Machine-learning estimates, not calculations

ScBO3 (10-14) deposited on CaMgC2O6 (10-14)
functional: ML-r2SCAN+rVV10
work of separation: 1.8 J/m2

F-43m SiC(110) on R-3c Ga2O3(01-12)
functional: ML-r2SCAN+rVV10
work of separation: 2.8 J/m2

NbSe2 (0001) deposited on Ag (100)
functional: ML-r2SCAN+rVV10
work of separation: 1.3 J/m2

ScAlO3 (110) deposited on SiO2 (101) (I-42d)
functional: ML-r2SCAN+rVV10
work of separation: 3.4 J/m2

YZn (111) deposited on MnBi (10-10)
functional: ML-r2SCAN+rVV10
work of separation: 2.1 J/m2

YAg (100) deposited on ZrSi (010)
functional: ML-r2SCAN+rVV10
work of separation: 2.6 J/m2

film of Ba (110) on olivine-structured BeAl2O4 (101)
functional: ML-r2SCAN+rVV10
remark: this method failed a lab check: a work of adhesion's change between two substrates
work of separation: 1.2 J/m2

film of Y (0001) on B-type pentoxide-structured Ta2O5 (100)
functional: ML-r2SCAN+rVV10
remark: this method failed a lab check: a work of adhesion's change between two substrates
work of separation: 2.4 J/m2

P-43m Cu3TaTe4(100) on I4/mmm SnF4(001)
functional: ML-r2SCAN+rVV10
work of separation: 0.4 J/m2

P21212 Pd7Se4(010) on P63/mcm Ti5Si3(10-10)
functional: ML-r2SCAN+rVV10
work of separation: 4.2 J/m2

Pt(001) on NbO(110) (niobium monoxide structure)
functional: ML-r2SCAN+rVV10
remark: this method has passed no lab check, and failed one on pairs that react
work of separation: 3.9 J/m2

LaH2 (110) deposited on LuN (100)
functional: ML-r2SCAN+rVV10
remark: this method failed a lab check: work of separation
work of separation: 1.1 J/m2

Fe (100) deposited on AgInO2 (01-12)
functional: ML-r2SCAN+rVV10
remark: this method failed a lab check: work of separation
work of separation: 1.9 J/m2

Pm-3m CoGa(110) on Immm RbO(011)
functional: ML-r2SCAN+rVV10
remark: this method failed a lab check: work of separation
work of separation: 0.5 J/m2

Bi4Se3 (0001) deposited on tetragonal MoO2 (101)
functional: ML-r2SCAN+rVV10
work of separation: 0.8 J/m2

film of Ca (001) on Nb-terminated aluminium diboride-structured NbB2 (0001)
functional: ML-r2SCAN+rVV10
remark: this method has passed no lab check, and failed one on pairs that react
work of separation: 2 J/m2

Pd2Si (11-21) deposited on FeF2 (101)
functional: ML-r2SCAN+rVV10
remark: this method failed a lab check: work of separation
work of separation: 1 J/m2

V2AlC (0001) deposited on BaCu2O2 (100)
functional: ML-r2SCAN+rVV10
remark: this method failed a lab check: work of separation
work of separation: 2.6 J/m2

Pt (111) deposited on Ni3Si (100)
functional: ML-r2SCAN+rVV10
work of separation: 4.9 J/m2

PtSi (101) deposited on ThNi2 (10-10)
functional: ML-r2SCAN+rVV10
work of separation: 4.4 J/m2

YSb (100) deposited on hexagonal CdS (11-20)
functional: ML-r2SCAN+rVV10
remark: this method failed a lab check: work of separation
work of separation: 0.6 J/m2

Ta2N (11-2-1) deposited on SrGa4 (103)
functional: ML-r2SCAN+rVV10
work of separation: 2.2 J/m2

Re(0001) on TaSi2(0001) (C40 structure)
functional: ML-r2SCAN+rVV10
remark: this method has passed no lab check, and failed one on pairs that react
work of separation: 4.7 J/m2

LiCoO2 (0001) deposited on Ba5Nb4O15 (0001)
functional: ML-r2SCAN+rVV10
work of separation: 1.9 J/m2